According to ML-r2SCAN, LaYMg (Cmcm, No. 63) has a plasma frequency of 2.68 eV.
According to ML-r2SCAN, Co<sub>2</sub>Ni<sub>8</sub>Zn (C2/m, No. 12) has a plasma frequency of 5.37 eV.